Estimates, from a fitted model

For each compound: ML-estimated thermal conductivity [W/(m K)]; ML-estimated volume per atom V₀ [Å³/atom]; ML-estimated formation enthalpy [eV per atom]; ML-estimated bulk modulus B [GPa]; ML-estimated Debye temperature [K]
AgSbP₀.₈Se₁.₂: 0.65 24.2 -0.14 39.9 168
ZnH₆C₂O₇: 1.4 9.43 -1.16 26.9 368
YFeSeO: 2.9 17.20 -2.11 81 284
Zr₀.₆₂Sc₀.₃₈C₀.₉₆ (Fm3̄m): 26 13.18 -0.97 197 704
Li₃Ho₃Tl₂F₁₄: 1.2 13.71 -3.53 57 283
VGaO₄: 3.9 11.91 -2.29 111 514
Al₀.₆₁B₀.₃₉N: 25 9.08 -1.42 231 1050
Zn0.8Mg0.2Se: 4.4 23.4 -0.99 61 266
InP₀.₉₁Sb₀.₀₉: 15 26.1 -0.32 66 288
Er2CO5: 2.5 11.80 -3.15 129 413
Ag₃NbS₃.₈₉Se₀.₁₁ (P4̄3m): 1.0 25.3 -0.53 26.3 183
AlC2HO6: 4.9 9.14 -1.96 63 642
Al₂Si₂O₇: 10 10.62 -3.27 163 805
Zn₀.₉₅GePb₀.₀₅O₃: 4.8 11.00 -1.91 160 490
Y₀.₅₆Au₀.₄₄: 5.6 24.5 -0.79 80 188
KAsS₂: 1.5 27.6 -0.73 15.2 188
PrCuSeO: 2.2 17.73 -2.15 84 272
GaBiCl₆: 0.63 28.9 -1.15 13.7 158
MoZn₂B₄: 24 9.67 -0.23 187 614
FeOI: 4.4 21.1 -1.05 35.0 211
Ba₄Hf₃S₁₀: 1.0 25.8 -2.12 71 272
Cd₀.₂₁Hg₀.₇₉Se: 0.9 28.4 -0.31 53 154
CoSbTe: 5.4 20.6 -0.26 99 332
Zr₀.₇Ti₀.₃FeSb: 4.7 17.91 -0.56 124 332
Ti0.18CoSbO0.82: 2.8 14.92 -0.92 125 387
DyNaSe2 (R-3m): 2.7 25.5 -1.92 41.4 245
Nb0.55Ta0.45Se2: 4.8 21.7 -0.95 49.0 214
La₂GaTa: 2.2 27.1 -0.30 56 171
HfFeSb: 10 18.41 -0.50 126 291
KNa₀.₉₅Ag₀.₀₅Te (Pnma): 1.1 34.1 -1.13 19.2 188
KNdTeO: 2.2 26.5 -2.34 45.1 216
RbBi(TeO₄)₂ (C2/c): 1.8 14.46 -1.32 85 318